Surrogate-model predictions

crystal & functional & remark & work of separation [J/m²] \\
\hline
TaN(11$\bar{2}$0) [P$\bar{6}$m2] grown on WSi$_{2}$(110) & estimated r2SCAN+rVV10 & - & 3.6 \\
HfN(100) grown on Ge(100) & estimated r2SCAN+rVV10 & this method failed a lab check: work of separation & 1.9 \\
Al(111) coating on Y-terminated YB$_{2}$(0001) & estimated r2SCAN+rVV10 & this method has passed no lab check, and failed one on pairs that react & 2.4 \\
Rb$_{2}$Se(110) grown on NdScO$_{3}$(100) & estimated r2SCAN+rVV10 & - & 0.8 \\